1. (Ti,Cs)O_x-inserted amorphous SiO2/HfO2 (inserted cations: 75% Ti, 25% Cs): ML-DFT (r2SCAN) (remark: a learned potential made the glass; this method failed a lab check; the HfO2 is largely crystalline) ΔV_th -0.651 V
2. (Mg,Sc)O_x-inserted amorphous SiO2/HfO2 (inserted cations: 75% Mg, 25% Sc): ML-DFT (r2SCAN) (remark: a learned potential made the glass; this method failed a lab check; the HfO2 is largely crystalline) ΔV_th -0.312 V
3. amorphous SiO2/HfO2 with an oxide layer of 50% Po and 50% Sc, at 10.9×10¹⁴ cations/cm²: ML-DFT (r2SCAN) (remark: a learned potential made the glass; this method failed a lab check; the HfO2 is largely crystalline) ΔV_th -0.685 V
4. amorphous SiO2/HfO2 with an oxide layer of 50% Ce and 50% Sr: ML-DFT (r2SCAN) (remark: a learned potential made the glass; this method failed a lab check; the HfO2 is largely crystalline) ΔV_th -0.732 V
5. amorphous SiO2/HfO2 with an oxide layer of 50% Nb and 50% Tb: ML-DFT (r2SCAN) (remark: a learned potential made the glass; this method failed a lab check; the HfO2 is largely crystalline) ΔV_th -0.189 V
6. (P,Rb)O_x-inserted amorphous SiO2/HfO2 (inserted cations: 75% P, 25% Rb): ML-DFT (r2SCAN) (remark: a learned potential made the glass; this method failed a lab check; the HfO2 is largely crystalline) ΔV_th -0.977 V
7. stack with Sc oxide between amorphous SiO2 and amorphous HfO2 at a coverage of 3.6×10¹⁴ cations/cm²: ML-DFT (r2SCAN) (remark: a learned potential made the glass; this method failed a lab check; the HfO2 is largely crystalline) ΔV_th -0.118 V
8. amorphous SiO2/HfO2 with an oxide layer of 50% Gd and 50% Dy: ML-DFT (r2SCAN) (remark: a learned potential made the glass; this method failed a lab check; the HfO2 is largely crystalline) ΔV_th -0.414 V
9. (Cs,Ca)O_x-inserted amorphous SiO2/HfO2 (inserted cations: 75% Cs, 25% Ca): ML-DFT (r2SCAN) (remark: a learned potential made the glass; this method failed a lab check; the HfO2 is largely crystalline) ΔV_th -1.981 V
10. SiO2/HfO2 (amorphous, dipole layer: Ta oxide): ML-DFT (r2SCAN) (remark: a learned potential made the glass; this method failed a lab check; the HfO2 is largely crystalline) ΔV_th -0.220 V
11. amorphous SiO2/HfO2 with an oxide layer of 50% Nd and 50% Na: ML-DFT (r2SCAN) (remark: a learned potential made the glass; this method failed a lab check; the HfO2 is largely crystalline) ΔV_th -1.155 V
12. amorphous SiO2/HfO2 with an oxide layer of 75% B and 25% Tb: ML-DFT (r2SCAN) (remark: a learned potential made the glass; this method failed a lab check; the HfO2 is largely crystalline) ΔV_th -0.235 V